Output of a DFT surrogate (not simulated directly).

The (Cu_Zn + Zn_Cu) defect complex in Ca2Cu9Zn3 (space group C222, No. 21) (charge: 0) was studied in ML-r²SCAN, where its total energy change on exchanging the positions of two nearby atoms equals -0.05 eV. The (La_Sr + Sr_La) defect complex in SrLaV2CrSi2 (space group R3m, No. 160) (charge: 0) was studied in ML-r²SCAN, where its total energy change on exchanging the positions of two nearby atoms equals -0.02 eV. Within ML-r²SCAN, the (Ca_Pb + Pb_Ca) defect complex in Ca2Pb3O8 (space group C2/m, No. 12) (charge: 0) is found to have a total energy change on exchanging the positions of two nearby atoms of 1.42 eV. The (Sn_Y + Y_Sn) defect complex in Y6CoSn2 (space group Imm2, No. 44) (charge: 0) was studied in ML-r²SCAN, where its total energy change on exchanging the positions of two nearby atoms equals 2.76 eV. Within ML-r²SCAN, the (P_Ir + Ir_P) defect complex in NdIrP (space group I41md, No. 109) (charge: 0) is found to have a total energy change on exchanging the positions of two nearby atoms of 1.84 eV. The (Ag_Ba + Ba_Ag) defect complex in BaY2Ag3 (space group P4/mmm, No. 123) (charge: 0) was studied in ML-r²SCAN, where its total energy change on exchanging the positions of two nearby atoms equals 1.72 eV. The (Ga_As + As_Ga) defect complex in Sr4GaAsO8 (space group Cmmm, No. 65) (charge: 0) was studied in ML-r²SCAN, where its total energy change on exchanging the positions of two nearby atoms equals 0.44 eV. Within ML-r²SCAN, the (Mn_Rh + Rh_Mn) defect complex in La2MnRh3Ge4 (space group P-4m2, No. 115) (charge: 0) is found to have a total energy change on exchanging the positions of two nearby atoms of 0.11 eV.